According to ML-r²SCAN, quasi-harmonic to first order, yttrium metaborate (Ibam) has a direction-averaged linear expansion coefficient αL(300 K) computed with the r2SCAN functional of 4.2 ppm/K.
According to ML-r²SCAN, quasi-harmonic to first order, MgZn2N2 (P-3m1) has a direction-averaged linear expansion coefficient αL(300 K) computed with the r2SCAN functional of 14.3 ppm/K.
At the ML-r²SCAN, quasi-harmonic to first order level, Na16InB15Se32 (I-4) shows a direction-averaged linear expansion coefficient αL(300 K) computed with the r2SCAN functional of 17.9 ppm/K.
At the ML-r²SCAN, quasi-harmonic to first order level, BaSi2O5 (Pbam) shows a direction-averaged linear expansion coefficient αL(300 K) computed with the r2SCAN functional of 8.8 ppm/K.